Learned estimates of DFT results for real and hypothetical materials (not first-principles results):

ML-HSE gives RbAcSeS (R3m) an estimated bandgap of 3.43 eV.